# Values estimated by a neural network for possibly hypothetical materials (not simulated directly)

crystal	space group	case	method	remark	result
sodium tetrachloroindate	P212121, no. 19	-	ML-r²SCAN+rVV10	-	hole effective mass mh* 6.9 m_e
LaVO4	I41/amd	interstitial H	ML-DFT-HSE06	further charges may be stable	E(0/1+) - E_VBM 3.29 eV
a-Si15As18Te20Se47	-	-	ML-r²SCAN+D3	a learned potential made the glass	formation energy per atom (ΔEf) -0.13 eV/atom
Cd7MgTe8	F-43m, no. 216	samarium atom occupying a cadmium lattice site (Sm_Cd), under the most favorable growth conditions for the defect	ML-r²SCAN+rVV10 with HSE06 band edges	further charges may be stable	formation energy ΔEf with the Fermi level at the center of the bandgap 1.06 eV
amorphous Ni40B60	-	-	ML-DFT-r2SCAN	a learned potential made the glass	formation energy per atom (E_form) -0.04 eV/atom
a-Ag24Sb41Se30S5	-	-	ML-r²SCAN+rVV10	a learned potential made the glass	formation energy per atom (E_form) -0.05 eV/atom
YB2 on c-BN(110)	-	-	ML-DFT-r2SCAN	-	interfacial energy σ 3.64 J/m²
DyN4Nb8O20Y3	P21, no. 4	-	ML-DFT-r2SCAN	without LO-TO splitting	highest-frequency Γ mode without LO–TO splitting 915 1/cm
CdClF	R-3m	-	ML-DFT-HSE06	-	predicted VBM–CBM gap 4.44 eV
Bi6Ti6Zr	P6/mmm, no. 191	(20-21) surface	ML-DFT-r2SCAN	-	surface energy per unit area 0.87 J/m²
Ag7Cd16Ga8KS32	Cm, no. 8	(10-1) surface	ML-DFT-r2SCAN	-	surface energy per unit area 0.43 J/m²
bismuth vanadium tetraoxide	I-4, no. 82	oxygen self-interstitial (O_i)	ML-r²SCAN with HSE06 band edges	further charges may be stable	E(0/1+) - E_VBM 1.06 eV
vanadium aluminium carbide	P63/mmc, no. 194	-	ML-DFT-r2SCAN	-	direction-averaged coefficient of linear thermal expansion (CLTE) at 300 K 6.9 ppm/°C
MoO3(100)/MgF2(100) interface, coincidence cell 2	-	-	ML-r²SCAN+rVV10	this method failed a lab check	work of separation 0.22 J/m²
NbSe2(0001) on BaTe(100)	-	-	ML-r²SCAN+rVV10 with HSE06 band edges	this method failed a lab check	n-type Schottky barrier height 1.96 eV
CoPd2Ti	P4/mmm, no. 123	-	ML-DFT-r2SCAN	-	predicted VBM–CBM gap 0.00 eV
Cl9Ge4In3	R3m, no. 160	-	ML-DFT-HSE06	-	predicted VBM–CBM gap 2.42 eV
Cl11Gd3H3Rb	P21/c, no. 14	-	ML-r²SCAN+rVV10	-	bulk modulus K 19.5 GPa
amorphous Mo50Zr50 oxide	-	-	ML-r²SCAN+rVV10	a learned potential made the glass	Young modulus 74 GPa
α-AlBaCaF7	-	-	ML-DFT-r2SCAN	-	predicted VBM–CBM gap 7.71 eV
Al5Be12Cr3Li8Rh2	R-3m, no. 166	-	ML-DFT-r2SCAN	-	ωp 2.55 eV
CaFe4Sb12	Im-3, no. 204	-	ML-DFT-r2SCAN	-	ωp 1.45 eV
junction between In0.75Ga0.25As0.4375P0.5625 and In0.5Ga0.5As0.5Sb0.5 grown on InP(001)	-	-	ML-HSE06 + SOC	this method failed a lab check	conduction-band offset (second layer minus the first layer) 0.15 eV
ZrMo2/Ge(001) interface	-	-	ML-r²SCAN with HSE06 band edges	this method failed a lab check	n-type Schottky barrier height 0.43 eV
O7Sc3Ta	P-1, no. 2	-	ML-DFT-r2SCAN	-	electronic contribution to the dielectric constant 4.74
Mg3HgTe4	P-43m	(100) surface	ML-r²SCAN+rVV10	-	surface energy per unit area 0.52 J/m²
Ge32OsSi31	P-43m, no. 215	-	ML-DFT-HSE06	-	predicted VBM–CBM gap 0.75 eV
a-Ga20As17Sb18Se45	-	-	ML-r²SCAN+D3	a learned potential made the glass	formation energy per atom (ΔEf) -0.30 eV/atom
crystalline HfTiC2 on amorphous HfSiO4 with 2 O/nm² between them	-	-	ML-DFT-r2SCAN	a learned potential made the glass; this method failed a lab check	metal gate effective work function 4.02 eV
Ca2Cd6Eu6Ge9P3	Cmmm, no. 65	-	ML-DFT-r2SCAN	-	ωp 1.42 eV
Tc(0001) on ZnSnF6(01-12)	-	-	ML-r²SCAN+rVV10 with HSE06 band edges	this method failed a lab check	n-type Schottky barrier height 0.68 eV
a-(Al2O3)0.66(Ta2O5)0.25(La2O3)0.09	-	-	ML-r²SCAN with HSE06's shift	a learned potential made the glass; this method failed a lab check	predicted Tauc bandgap Eg 5.15 eV